Estimates for ideal, clean interfaces

P6₃/mmc Re(0001) grown on I4/mmm Ca₄Bi₂O(001) by ML-r2SCAN+rVV10 (remark: this method failed a lab check: work of separation) -> work of separation (WoS) 1.63 J m⁻²
P3̄m1 Ni₂In₃(0001) grown on P6/mmm SrAg₅(0001) by ML-r2SCAN+rVV10 -> work of separation (WoS) 1.92 J m⁻²
P3̄m1 TiSe₂(0001) grown on P6/mmm YbSi₂(101̄1) by ML-r2SCAN+rVV10 -> work of separation (WoS) 0.82 J m⁻²
Sc(0001)/WO₃(001) stack by ML-r2SCAN+rVV10 (remark: this method failed a lab check: a work of adhesion's change between two substrates) -> interfacial cleavage energy 4.02 J m⁻²
Pm3̄m LaPb₃(110) grown on Pnma YF₃(101) by ML-r2SCAN+rVV10 (remark: this method failed a lab check: work of separation) -> work of separation (WoS) 0.57 J m⁻²
Fm-3m NiSi2(111) on Pmmn TaNi3(100) by ML-r2SCAN+rVV10 -> work of separation (WoS) 3.8 J m⁻²
P6₄22 TaSi₂(101̄0) grown on P6₃mc CdS(112̄0) by ML-r2SCAN+rVV10 (remark: this method failed a lab check: work of separation) -> work of separation (WoS) 1.54 J m⁻²
C2/m TaTe₂(201̄) grown on Pm3̄m HfRu(100) by ML-r2SCAN+rVV10 -> work of separation (WoS) 2.31 J m⁻²